Surrogate-model predictions for known or invented materials (not simulated directly):

ML-PBEsol+U gives Zn6Ni4Ru15O40 (P4mm) (remark: without LO-TO splitting) a highest zone-center phonon frequency of 725 cm⁻¹. ML-r2SCAN+rVV10 predicts that KMo2AuS5 (No. 1) (remark: without LO-TO splitting) has a highest zone-center phonon frequency of 447 cm⁻¹. ML-r2SCAN+rVV10 predicts that InAl3Te6 (P31) (remark: without LO-TO splitting) has a highest zone-center phonon frequency of 355 cm⁻¹. ML-DFT (r2SCAN) gives ZrNbWN5 (Pmmn) (remark: without LO-TO splitting) a highest zone-center phonon frequency of 945 cm⁻¹. ML-DFT (r2SCAN) gives YCr6O8 (No. 99) (remark: without LO-TO splitting) a highest zone-center phonon frequency of 644 cm⁻¹. ML-DFT (r2SCAN) gives calcium monosilicide (No. 63) (remark: without LO-TO splitting) a highest zone-center phonon frequency of 375 cm⁻¹. ML-DFT (r2SCAN) gives PbB2O4 (P2/c) (remark: without LO-TO splitting) a highest zone-center phonon frequency of 1336 cm⁻¹. ML-r2SCAN+U predicts that potassium orthostannate (No. 2) (remark: without LO-TO splitting) has a highest zone-center phonon frequency of 633 cm⁻¹. ML-r2SCAN+U gives Be3OF5 (No. 7) (remark: without LO-TO splitting) a highest zone-center phonon frequency of 1217 cm⁻¹. ML-r2SCAN+rVV10 predicts that MnGe6Se8 (R-3) (remark: without LO-TO splitting) has a highest zone-center phonon frequency of 261 cm⁻¹. ML-DFT (r2SCAN) predicts that SrBi2Ga2O7 (No. 5) (remark: without LO-TO splitting) has a highest zone-center phonon frequency of 773 cm⁻¹. ML-DFT (r2SCAN) predicts that Ba3Na2Bi2S2O14 (No. 15) (remark: without LO-TO splitting) has a highest zone-center phonon frequency of 1064 cm⁻¹.